Neural-network predictions for materials that may not exist (not calculations).

- Ba<sub>2</sub>Pb(AsO<sub>4</sub>)<sub>2</sub> (P-1, No. 2), at 300 kelvin: ML-r2SCAN+U κ<sub>L</sub> (isotopically pure) 1.00 W/(m·K)
- InGaSe (C2/m, No. 12), at 300 kelvin: ML-r2SCAN κ<sub>L</sub> (isotopically pure) 3.10 W/(m·K)
- FeScSeO<sub>6</sub> (Cm, No. 8), at 300 kelvin: ML-r2SCAN+U κ<sub>L</sub> (isotopically pure) 7.9 W/(m·K)
- Gd<sub>2</sub>HgS<sub>4</sub> (Pm, No. 6), temperature: 300: ML-r2SCAN+rVV10 isotropic average of the lattice thermal conductivity tensor at 300 K without isotopic disorder (phonon Boltzmann equation, r2SCAN meta-GGA) 1.27 W/(m·K)